Properties predicted by machine learning for known or invented materials:

Formula; Space group; Theory; Bulk modulus [GPa]
Au1 Ga12 O7 Sn14 Ti2 Zn4; P-1, no. 2; ML-DFT-r2SCAN; 60
Li2MgTa4O8; P2/m; ML-DFT-r2SCAN; 184
Mg4BeGe2Sb6As4; I-42m; ML-r2SCAN+rVV10; 49.9
Bi5 Cl24 Li5 Pb1 Zn1; I-4, no. 82; ML-r2SCAN+rVV10; 27.5
Ba5 Co6 Ta1; Immm, no. 71; ML-DFT-r2SCAN; 27.2
Sc2PdRhGe2; P2/m; ML-DFT-r2SCAN; 135
Sn4PSb3; I-42m; ML-DFT-r2SCAN; 41.9
As1 Ga1 S1 Zn1; I2_12_12_1, no. 24; ML-DFT-r2SCAN; 73
Er3NiLi3Ge2; P-62m; ML-DFT-r2SCAN; 66
Er4 Fe7 Ge6; Im-3m, no. 229; ML-DFT-r2SCAN; 106
Pd2Fe5Hg2Sn4Te2; R-3m; ML-DFT-r2SCAN; 63
As1 Bi1 Ni1 Te1; R3m, no. 160; ML-DFT-r2SCAN; 46.5
As3 Bi2 Cs7 Rb2 Sn2; C2, no. 5; ML-r2SCAN+rVV10; 12.3
Rh7 Y8; P-3m1, no. 164; ML-DFT-r2SCAN; 101
BaCuInTe3; Pmn21; ML-r2SCAN+rVV10; 35.9
Ge2 Mn1 Ni2 Y1; P-3m1, no. 164; ML-DFT-r2SCAN; 119
Hf1 Pd2 Y1; P4/mmm, no. 123; ML-DFT-r2SCAN; 119
C6 Mn3 Pt2 Te1; Amm2, no. 38; ML-DFT-r2SCAN; 113
Cu5SbAs; P4/mmm; ML-DFT-r2SCAN; 109
Cr1 Fe6 Ge30 Zr12; C222, no. 21; ML-DFT-r2SCAN; 119
VWAsP; Pmn21; ML-r2SCAN+rVV10; 179
O8 Rb1 Sb3; P2_1/m, no. 11; ML-r2SCAN+rVV10; 82
RbSO4·5H2O; P-1, no. 2; ML-r2SCAN+rVV10; 24.4
Al4 Hg1 S2; Cmcm, no. 63; ML-DFT-r2SCAN; 58
Ca3MoO5; Pnma; ML-DFT-r2SCAN; 122
Mn2 Ru3 W1; Pm, no. 6; ML-DFT-r2SCAN; 219
ScVSi; P4/nmm; ML-DFT-r2SCAN; 116
Cu1 O8 Ta3; C2/c, no. 15; ML-DFT-PBEsol; 166
Al4 In1 Rh2 Sc1; P4/mmm, no. 123; ML-DFT-r2SCAN; 121
Y8Cr3Ag4Pt19; Fmm2; ML-DFT-r2SCAN; 152
Cu1 Li3 S8; Pc, no. 7; ML-r2SCAN+rVV10; 39.8
Ni7PdPt4; P-1; ML-DFT-r2SCAN; 214